ML-r²SCAN+rVV10 gives a-ZrO<sub>2</sub>-TiO<sub>2</sub> (molar ratio 94:6) (remark: a learned potential made the glass) a density (d) of 5.44 g cm⁻³.

ML-r²SCAN+rVV10 gives a-Nb<sub>2</sub>O<sub>5</sub>-TiO<sub>2</sub>-SiO<sub>2</sub> (molar ratio 70.9:20.5:8.5) (remark: a learned potential made the glass) a density (d) of 4.06 g cm⁻³.

ML-r²SCAN+rVV10 predicts that a-TiO<sub>2</sub>-ZrO<sub>2</sub> (molar ratio 66:34) (remark: a learned potential made the glass) has a density (d) of 4.52 g cm⁻³.

ML-r²SCAN gives amorphous Ni<sub>62</sub>Pt<sub>22</sub>B<sub>16</sub> alloy (remark: a learned potential made the glass) a density (d) of 12.27 g cm⁻³.

ML-r²SCAN+rVV10 predicts that a-Hf<sub>0.96</sub>Sc<sub>0.04</sub>O<sub>1.23</sub>N<sub>0.5</sub> (remark: a learned potential made the glass) has a density (d) of 9.72 g cm⁻³.

ML-r²SCAN+rVV10 gives a-In<sub>43</sub>Te<sub>34</sub>Ga<sub>23</sub> (remark: a learned potential made the glass) a density (d) of 5.97 g cm⁻³.

ML-r²SCAN+rVV10 gives a-Al<sub>2</sub>O<sub>3</sub>–HfO<sub>2</sub>–Y<sub>2</sub>O<sub>3</sub> (57.1 mol% Al<sub>2</sub>O<sub>3</sub>, 31.9 mol% HfO<sub>2</sub>, 10.9 mol% Y<sub>2</sub>O<sub>3</sub>) (remark: a learned potential made the glass) a density (d) of 4.95 g cm⁻³.

ML-r²SCAN+rVV10 gives a-Hf<sub>0.52</sub>Ca<sub>0.35</sub>B<sub>0.13</sub>O<sub>1.08</sub>N<sub>0.34</sub> (remark: a learned potential made the glass) a density (d) of 6.56 g cm⁻³.

ML-r²SCAN+rVV10 gives a-Al<sub>2</sub>O<sub>3</sub>–SrO–Y<sub>2</sub>O<sub>3</sub>–TiO<sub>2</sub> (41 mol% Al<sub>2</sub>O<sub>3</sub>, 44.8 mol% SrO, 8.2 mol% Y<sub>2</sub>O<sub>3</sub>, 6 mol% TiO<sub>2</sub>) (remark: a learned potential made the glass) a density (d) of 3.75 g cm⁻³.

ML-r²SCAN+rVV10 predicts that a-Hf<sub>59</sub>Sn<sub>22</sub>Se<sub>19</sub> (remark: a learned potential made the glass) has a density (d) of 11.16 g cm⁻³.

ML-r²SCAN+rVV10 gives amorphous Al49Sr42Hf9 oxide (remark: a learned potential made the glass) a density (d) of 4.30 g cm⁻³.

ML-r²SCAN+rVV10 predicts that amorphous Zr54Ti46 oxide (remark: a learned potential made the glass) has a density (d) of 4.83 g cm⁻³.